{"formula": "Ba₄La₄Ti₄Ga₃FeO₂₄", "sg": "P1̄", "xc": "ML-r²SCAN+U", "hole effective mass [m_e]": 3.8}